Calculated results with some random noise added

rutile germanium dioxide, substitutional fluorine on the oxygen site adjacent to substitutional antimony on the germanium site (F_{O}–Sb_{Ge})
functional: approximate DFT-HSE06
binding energy (positive if they attract) (Fermi level at mid-gap): -0.83 eV

2H-molybdenum disulfide (P6_3/mmc), substitutional selenium on the sulfur site adjacent to substitutional tantalum on the molybdenum site (Se_{S}–Ta_{Mo})
functional: approximate DFT-HSE06
binding energy (positive if they attract) (between neutral defects): 0.31 eV

α-alumina (R-3c), substitutional titanium on the aluminum site adjacent to substitutional zinc on the aluminum site (Ti_{Al}–Zn_{Al})
functional: approximate DFT-HSE06
binding energy (positive if they attract) (Ti_Al(-1) + Zn_Al(-1) → Ti_Al–Zn_Al(-2)): -0.44 eV

monoclinic hafnium oxide (P2_1/c), substitutional fluorine on the oxygen site adjacent to substitutional niobium on the hafnium site (F_{O}–Nb_{Hf})
functional: approximate DFT-HSE06
binding energy (positive if they attract) (F_O(+1) + Nb_Hf(0) → F_O–Nb_Hf(+1)): 0.44 eV

InGaZnO4 (P2/m), Al on Zn's site next to a vacancy of Ga, an ordered alloy
functional: approximate DFT-HSE06
remark: the host may rearrange around Al_Zn–v_Ga(+1); Al_Zn–v_Ga can rearrange into a lower defect; the host may rearrange around v_Ga(0); v_Ga can rearrange into a lower defect
binding energy (positive if they attract) (Al_Zn(+1) + v_Ga(0) → Al_Zn–v_Ga(+1)): 0.61 eV

zinc-blende gallium arsenide, substitutional beryllium on the gallium site adjacent to interstitial hydrogen (Be_{Ga}–H_{i})
functional: approximate DFT-HSE06
binding energy (positive if they attract) (Fermi level at the conduction band's bottom): -0.28 eV

monoclinic gallium oxide, substitutional indium on the gallium site adjacent to interstitial oxygen (In_{Ga}–O_{i})
functional: approximate DFT-HSE06
binding energy (positive if they attract) (In_Ga(0) + O_i(+1) → In_Ga–O_i(+1)): 0.27 eV

alpha-gallium nitride, substitutional calcium on the gallium site adjacent to interstitial beryllium (Ca_{Ga}–Be_{i})
functional: approximate DFT-HSE06
binding energy (positive if they attract) (Ca_Ga(-1) + Be_i(+2) → Ca_Ga–Be_i(+1)): 1.39 eV

h-BN (P63/mmc), B on N's site next to Be on B's site
functional: approximate DFT-HSE06
remark: B_N–Be_B(+1) may not be converged; B_N(+1) may not be converged
binding energy (positive if they attract) (B_N(+1) + Be_B(0) → B_N–Be_B(+1)): 3.44 eV

wurtzite zinc oxide (P6_3mc), substitutional aluminum on the zinc site adjacent to a zinc vacancy defect (Al_{Zn}–v_{Zn})
functional: approximate DFT-HSE06
binding energy (positive if they attract) (Al_Zn(+1) + v_Zn(-1) → Al_Zn–v_Zn(0)): 0.81 eV

CaF2 (Fm-3m), Na on Ca's site next to Na on Ca's site
functional: approximate DFT-HSE06
binding energy (positive if they attract) (Na_Ca(-1) + Na_Ca(-1) → Na_Ca–Na_Ca(-2)): -0.42 eV

2H-tungsten diselenide (P6_3/mmc), substitutional phosphorus on the selenium site adjacent to substitutional tantalum on the tungsten site (P_{Se}–Ta_{W})
functional: approximate DFT-HSE06
binding energy (positive if they attract) (P_Se(0) + Ta_W(-1) + h⁺ → P_Se–Ta_W(0)): 0.21 eV

monoclinic HZO (Pc), substitutional lanthanum on the hafnium site adjacent to substitutional titanium on the hafnium site (La_{Hf}–Ti_{Hf}), modeled as an ordered alloy
functional: approximate DFT-HSE06
remark: the host may rearrange around La_Hf–Ti_Hf(+2); the host may rearrange around La_Hf(+1)
binding energy (positive if they attract) (La_Hf(+1) + Ti_Hf(+1) → La_Hf–Ti_Hf(+2)): 0.33 eV

α-quartz silica (P3_221), substitutional sulfur on the oxygen site adjacent to substitutional sulfur on the oxygen site (S_{O}–S_{O})
functional: approximate DFT-HSE06
binding energy (positive if they attract) (Fermi level at the conduction band's bottom): -0.16 eV

ZB indium phosphide, substitutional magnesium on the indium site adjacent to substitutional nitrogen on the phosphorus site (Mg_{In}–N_{P})
functional: approximate DFT-HSE06
binding energy (positive if they attract) (between neutral defects): -0.02 eV

beta-Si3N4 (P63/m), vacancy of Si next to interstitial H
functional: approximate DFT-HSE06
remark: the host may rearrange around v_Si–H_i(0); v_Si can rearrange into a lower defect
binding energy (positive if they attract) (v_Si(-1) + H_i(+1) → v_Si–H_i(0)): 2.44 eV

diamond cubic Si (Fd-3m), Al on Si's site next to interstitial Cr
functional: approximate DFT-HSE06
binding energy (positive if they attract) (Fermi level at mid-gap): 0.28 eV

diamond-cubic Ge (Fd-3m), B on Ge's site next to Ga on Ge's site
functional: approximate DFT-HSE06
binding energy (positive if they attract) (Fermi level at the valence band's top): -0.19 eV

cubic magnesium oxide (Fm-3m), substitutional nitrogen on the oxygen site adjacent to substitutional titanium on the magnesium site (N_{O}–Ti_{Mg})
functional: approximate DFT-HSE06
binding energy (positive if they attract) (N_O(0) + Ti_Mg(+2) → N_O–Ti_Mg(+2)): 0.45 eV

diamond (carbon), germanium substitutional adjacent to a nitrogen substitutional (Ge_{C}–N_{C})
functional: approximate DFT-HSE06
binding energy (positive if they attract) (Ge_C(0) + N_C(0) → Ge_C–N_C(0)): 1.25 eV

rhombohedral LaAlO3 (R-3c), Ca on La's site next to a vacancy of La
functional: approximate DFT-HSE06
remark: the host may rearrange around Ca_La–v_La(+1); a lower state of Ca_La–v_La(+1) may be missing
binding energy (positive if they attract) (Ca_La(0) + v_La(+1) → Ca_La–v_La(+1)): 1.48 eV

hafnon (hafnium silicate), substitutional nitrogen on the oxygen site adjacent to substitutional yttrium on the hafnium site (N_{O}–Y_{Hf})
functional: approximate DFT-HSE06
binding energy (positive if they attract) (Fermi level at mid-gap): -0.58 eV

4H-SiC (P63mc), B on Si's site next to Be on Si's site
functional: approximate DFT-HSE06
binding energy (positive if they attract) (between neutral defects): 0.59 eV

CuAu-I ordered InGaAs2 (P-4m2), Te on As's site next to Zn on Ga's site, an ordered alloy
functional: approximate DFT-HSE06
binding energy (positive if they attract) (between neutral defects): 1.02 eV

wurtzite aluminum nitride (P6_3mc), substitutional boron on the aluminum site adjacent to substitutional beryllium on the aluminum site (B_{Al}–Be_{Al})
functional: approximate DFT-HSE06
binding energy (positive if they attract) (between neutral defects): 0.49 eV

2H-tungsten disulfide (P6_3/mmc), substitutional carbon on the sulfur site adjacent to substitutional oxygen on the sulfur site (C_{S}–O_{S})
functional: approximate DFT-HSE06
remark: C_S–O_S(0) has its parts in two layers
binding energy (positive if they attract) (between neutral defects): -0.35 eV

Cu2O (Pn-3m), interstitial H next to interstitial H
functional: approximate DFT-HSE06
binding energy (positive if they attract) (H_i(0) + H_i(+1) → H_i–H_i(+1)): 0.9 eV

cubic gallium phosphide, substitutional silicon on the gallium site adjacent to a phosphorus vacancy defect (Si_{Ga}–v_{P})
functional: approximate DFT-HSE06
remark: Si_Ga–v_P can rearrange into a lower defect; v_P can rearrange into a lower defect
binding energy (positive if they attract) (between neutral defects): 1.39 eV

monoclinic zirconia, substitutional nitrogen on the oxygen site adjacent to substitutional scandium on the zirconium site (N_{O}–Sc_{Zr})
functional: approximate DFT-HSE06
remark: N_O–Sc_Zr(0) is lower with its parts further apart
binding energy (positive if they attract) (between neutral defects): 1.88 eV

zinc-blende ZnSe, substitutional aluminum on the zinc site adjacent to a selenium vacancy defect (Al_{Zn}–v_{Se})
functional: approximate DFT-HSE06
binding energy (positive if they attract) (Al_Zn(+1) + v_Se(0) → Al_Zn–v_Se(+1)): 0.22 eV

cassiterite (tin dioxide), substitutional niobium on the tin site adjacent to an oxygen vacancy defect (Nb_{Sn}–v_{O})
functional: approximate DFT-HSE06
binding energy (positive if they attract) (Fermi level at the valence band's top): -0.28 eV

cubic yttrium oxide, substitutional silicon on the yttrium site adjacent to an oxygen vacancy defect (Si_{Y}–v_{O})
functional: approximate DFT-HSE06
remark: some electrons of Si_Y(-2) may be the host's own
binding energy (positive if they attract) (Si_Y(-2) + v_O(-1) → Si_Y–v_O(-3)): 1.53 eV